Estimated by a model fitted to DFT

4H-SiC (space group P6_3mc), nearest-neighbor N_{C}–Pd_{C} pair; ML-predicted HSE06; association energy (> 0 is attractive) for E_F at midgap 0.34 eV
monoclinic HfO2 (space group P2_1/c), nearest-neighbor Cu_{Hf}–C_{i} pair; ML-HSE06; association energy (> 0 is attractive) for E_F at midgap 4.62 eV
α-quartz SiO2 (space group P3_221), nearest-neighbor C_{Si}–Cr_{i} pair; ML-HSE06 (remark: shallow levels aren't counted); acceptor ionization energy (−/0) 6.57 eV
zincblende GaAs (space group F-43m), nearest-neighbor As_{Ga}–Li_{i} pair; ML-HSE06 (remark: shallow levels aren't counted); (2+/3+) level relative to the valence band maximum 0.08 eV